Estimates, from a fitted model

For each compound: ML-estimated compression modulus [GPa]; ML-estimated rigidity modulus [GPa]
NiH$_2$WO$_5$: 94 45.2
La-V-Pr compound LaV$_4$Pr$_{12}$: 36.9 16.5
cesium calcium chloride (Cs$_4$CaCl$_6$): 16.5 8.4
indium cobalt fluoride (InCoF$_5$): 38.8 27.5
Ga-W compound Ga$_2$W: 160 74
Ag-Cd compound Ag$_{0.63}$Cd$_{0.37}$: 85 24.0
Si$_2$TeSe$_3$: 14.0 7.5
strontium arsenide (Sr$_2$As): 39.0 24.1
LaNi2P0.46Ge1.54: 115 51
Sc$_2$PSb: 80 50.0
tetragonal calcium gadolinium cobalt oxide (CaGdCoO$_4$) (No. 139): 143 73
NaYbBr4: 17.2 8.3
titanium indium sulfide (TiInS$_3$): 38.2 20.9
FeBr$_2$O$_6$: 27.5 16.2
Ca$_2$BrN: 63 40.9
niobium gallium carbide (Nb$_3$GaC$_2$): 218 128